Surrogate-model predictions

crystal & theory & remark & ideal work of separation [J/m²] \\
\hline
film of CuAu(101) on PbSe(100) & surrogate r²SCAN+rVV10 & this method failed a lab check: work of separation & 1.13 \\
film of WN(101̄0) on Ba₂ZnBi₂(010) & surrogate r²SCAN+rVV10 & this method failed a lab check: work of separation & 0.88 \\
film of Zn₂SnO₄(010) [spinel (110)] on LuNbO₄(010) & surrogate r²SCAN+rVV10 & - & 1.26 \\
film of CoAl(110) on La₂TiO₅(001) & surrogate r²SCAN+rVV10 & this method failed a lab check: work of separation & 1.63 \\
La(001)/WSi₂(110) (molybdenum disilicide type) interface & surrogate r²SCAN+rVV10 & this method has passed no lab check, and failed one on pairs that react & 2.71 \\
film of Rh₂P(110) on TbZn(110) & surrogate r²SCAN+rVV10 & - & 3.27 \\
Ga(010)/Ni₂Si(101) (Co2Si type) interface & surrogate r²SCAN+rVV10 & this method has passed no lab check, and failed one on pairs that react & 2.66 \\
film of NdCd(111) on ZrRu(110) & surrogate r²SCAN+rVV10 & - & 2.8 \\
film of Ti₂InN(0001) on WN(0001) & surrogate r²SCAN+rVV10 & - & 6.46 \\
film of Cu₃Al(021) on Ge₄As₂Te₇(0001) & surrogate r²SCAN+rVV10 & this method failed a lab check: work of separation & 0.96 \\
film of ZnCN₂(110) on HgF₂(110) & surrogate r²SCAN+rVV10 & - & 0.85 \\
film of LiRhO₂(101̄4) on CsAu(100) & surrogate r²SCAN+rVV10 & - & 0.79 \\
Pm-3m TiRe(111) on R-3m NaTmS2(0001) & surrogate r²SCAN+rVV10 & this method failed a lab check: work of separation & 1.58 \\
film of Mg(0001) on Si(100) & surrogate r²SCAN+rVV10 & this method failed a lab check: work of separation & 1.86 \\
P-3m1 Zr5Te6(11-20) on I4/m Nb4N5(001) & surrogate r²SCAN+rVV10 & - & 1.85 \\
P-62m TaN(10-10) on P-6m2 WC(10-11) & surrogate r²SCAN+rVV10 & - & 4.63 \\
film of Li(111) on V₂AlC(0001) & surrogate r²SCAN+rVV10 & - & 2.27 \\
film of ScPt₃(100) on Th(100) & surrogate r²SCAN+rVV10 & - & 4.4 \\
P63/mmc Ti2InN(0001) on R-3m YOF(0001) & surrogate r²SCAN+rVV10 & this method failed a lab check: work of separation & 0.9 \\
film of Co₂FeAl(110) on Ga₂Se₃(010) & surrogate r²SCAN+rVV10 & this method failed a lab check: work of separation & 1.56 \\
film of Nb₃Ge(111) on InSe(0001) [P6̄m2] & surrogate r²SCAN+rVV10 & this method failed a lab check: work of separation & 2.01 \\
film of CaMg₂Bi₂(0001) on SrSi₆N₈(010) & surrogate r²SCAN+rVV10 & - & 1.23 \\
Ba(110)/Li₂CO₃(001) (zabuyelite type) interface & surrogate r²SCAN+rVV10 & this method failed a lab check: a work of adhesion's change between two substrates & 0.57 \\
P63/mmc Co(10-10) on Fm-3m Na2O(111) & surrogate r²SCAN+rVV10 & this method failed a lab check: work of separation & 0.61 \\